Machine-learning estimates, not calculations

Crystal	Theory	Remark	Result
Mg(0001)/B-terminated TaB2(0001) stack	ML-estimated r2SCAN+rVV10	this method has passed no lab check, and failed one on pairs that react	ideal work of separation (W_sep) 2.72 J/m²
Im-3m Ta(100) on Cmcm TiSi2(010)	ML-estimated r2SCAN+rVV10	-	separation work 4.49 J/m²
cubic TbHg(111)/rhombohedral Ni3C(01-12) junction	ML-estimated r2SCAN+rVV10	-	separation work 3.63 J/m²
P-6m2 TaN(10-10) on Fm-3m LaS(100)	ML-estimated r2SCAN+rVV10	-	separation work 1.97 J/m²
cubic Ir(111)/tetragonal AuI(001) junction	ML-estimated r2SCAN+rVV10	this method failed a lab check: work of separation	separation work 0.68 J/m²
tetragonal Sn(110)/tetragonal InGaAs2(100) [zincblende (110)] junction	ML-estimated r2SCAN+rVV10	this method failed a lab check: work of separation	separation work 0.85 J/m²
Rh(001)/Li2CO3(001) stack	ML-estimated r2SCAN+rVV10	this method failed a lab check: a work of adhesion's change between two substrates	ideal work of separation (W_sep) 0.69 J/m²
hexagonal NiSb(0001)/monoclinic LaNbO4(110) junction	ML-estimated r2SCAN+rVV10	this method failed a lab check: work of separation	separation work 1.27 J/m²
hexagonal Ti3Se4(10-10)/orthorhombic Sr2Nb2O7(010) junction	ML-estimated r2SCAN+rVV10	this method failed a lab check: work of separation	separation work 1.25 J/m²
orthorhombic Zr2Se(010)/tetragonal CuInS2(101) junction	ML-estimated r2SCAN+rVV10	this method failed a lab check: work of separation	separation work 2.28 J/m²
cubic TiC(100)/cubic LaPb3(110) junction	ML-estimated r2SCAN+rVV10	-	separation work 1.34 J/m²
tetragonal Li2CN2(100)/hexagonal SrAgP(10-12) junction	ML-estimated r2SCAN+rVV10	-	separation work 0.51 J/m²
Cmcm ScSi(010) on P6/mmm ScB2(11-20)	ML-estimated r2SCAN+rVV10	-	separation work 2.56 J/m²
cubic GaAs(110)/rhombohedral ZnSnF6(01-12) junction	ML-estimated r2SCAN+rVV10	-	separation work 0.55 J/m²
tetragonal Ta5Si3(110)/γ-Ni(110) junction	ML-estimated r2SCAN+rVV10	-	separation work 5.23 J/m²
α-CaF2(110)/trigonal Se(10-10) junction	ML-estimated r2SCAN+rVV10	-	separation work 0.24 J/m²